Machine-learning estimates for real and hypothetical materials (not calculations):

crystal	symmetry	theory	real part ε1 of the complex permittivity for 633 nm light
Sc₂AuGa₃	P4/mmm	ML-r²SCAN	-1.7
HfTiSc	Imma	ML-r²SCAN	0.8
SrBi(BO₃)₂	C2/c	ML-r2SCAN+U	3.6
Ti₂BeGaRh₂Au₂	Pmmm	ML-r²SCAN	3.1
Sc₂Ni₂Si	Immm	ML-r²SCAN	-0.2
Sr₂Co₄AlSi₃	P4mm	ML-r²SCAN	-0.2
ordered Sc₃In₀.₅Ga₀.₅	R-3	ML-r²SCAN	-4.8
PdAg	P6₃/mmc	ML-r²SCAN	-5.9
ScSb2	Cmce	ML-r2SCAN+rVV10	5.0
AgSn₅Al₄	C2/m	ML-r²SCAN	-23.7
SrAg₂PtAu	I4mm	ML-r²SCAN	-3.0
Nb₄CaNi	P4/mcc	ML-r²SCAN	-4.9